Neural-network predictions for real and hypothetical materials (not calculations):

compound; symmetry; functional; remark; estimated E_gap [eV]
PbSm2ZrO7; P-4m2; ML-DFT-HSE06; 4f levels left out; 3.12